# Predictions of a model fitted to DFT for possibly hypothetical materials

With ML-r²SCAN+rVV10, we obtain for AgAuF10 (P21/c) an energy offset between the first and second valence bands of 0.00 eV.
With ML-DFT (r2SCAN), we obtain for CLiO7PZr (P21) an energy offset between the first and second valence bands of 0.00 eV.
With ML-DFT (r2SCAN), we obtain for Bi2MgO4 (Imma) an energy offset between the first and second valence bands of 0.20 eV.
Calculations on C15H14N4Si (P63mc) with ML-r²SCAN+rVV10 yield an energy offset between the first and second valence bands of 0.00 eV.
Calculations on Ba8P5H (I-4) with ML-r²SCAN+rVV10 yield an energy offset between the first and second valence bands of 0.00 eV.
Calculations on CrN4Sr3 (Pmn21) with ML-DFT (r2SCAN) yield an energy offset between the first and second valence bands of 0.01 eV.
Calculations on Cs2LaNaO3 (Cmme) with ML-DFT (r2SCAN) yield an energy offset between the first and second valence bands of 0.00 eV.
With ML-r²SCAN+rVV10, we obtain for C15H19ClTa2OS (P-1) an energy offset between the first and second valence bands of 0.03 eV.
With ML-r²SCAN+rVV10, we obtain for C10H16Ir6O4Se (P-1) an energy offset between the first and second valence bands of 0.04 eV.
Calculations on C4H4Ge6 (Fdd2) with ML-r²SCAN+rVV10 yield an energy offset between the first and second valence bands of 0.07 eV.
With ML-r²SCAN+rVV10, we obtain for HgNa2Te (Fm-3m) an energy offset between the first and second valence bands of 0.54 eV.
With ML-DFT (r2SCAN), we obtain for As4Ba2In2O19Ti2 (Cm) an energy offset between the first and second valence bands of 0.01 eV.
Calculations on LuAl3O4Cl4 (P63mc) with ML-r²SCAN+rVV10 yield an energy offset between the first and second valence bands of 0.00 eV.
Calculations on B3K3O9Y2 (Amm2) with ML-DFT (r2SCAN) yield an energy offset between the first and second valence bands of 0.07 eV.
With ML-r²SCAN+rVV10, we obtain for BaYCuS3 (Pnma) an energy offset between the first and second valence bands of 0.00 eV.
Calculations on Ga5H40Li3N20Na2 (P21) with ML-r²SCAN+rVV10 yield an energy offset between the first and second valence bands of 0.00 eV.
Calculations on At3Dy5I2O5 (P4/nmm) with ML-r²SCAN+rVV10 yield an energy offset between the first and second valence bands of 0.01 eV.
Calculations on BaFSi (R-3m) with ML-DFT (r2SCAN) yield an energy offset between the first and second valence bands of 1.06 eV.
With ML-r²SCAN+rVV10, we obtain for Ge10Te4H17BrCl (Cm) an energy offset between the first and second valence bands of 0.32 eV.
Calculations on AsGe2O8PbRb (Pnma) with ML-DFT (r2SCAN) yield an energy offset between the first and second valence bands of 0.00 eV.
Calculations on Ac4F2O2Te3 (P-3m1) with ML-DFT (r2SCAN) yield an energy offset between the first and second valence bands of 0.00 eV.
Calculations on Ba4F2O7Si2 (P21/c) with ML-DFT (r2SCAN) yield an energy offset between the first and second valence bands of 0.00 eV.
Calculations on Al4BaO7 (Pnma) with ML-DFT (r2SCAN) yield an energy offset between the first and second valence bands of 0.00 eV.
With ML-DFT (r2SCAN), we obtain for H8Ir2Na3Y (P3) an energy offset between the first and second valence bands of 0.04 eV.